Estimates, from a fitted model

Table. ML-estimated energy gap [eV].
K2Ge2Cd3S8 = 2.91
BaZrS0.27Se2.73 = 1.26
Li1.94K0.06S = 4.29
CoBr0.4I1.6O6 = 3.29
CsSrCO3F (P-62m, No. 189) = 6.31
Rb2SiBr3Cl3 (Fm-3m) = 4.03
SrLi2SiSe4 = 3.29
Tb3Ga0.95Fe0.05O6 = 4.42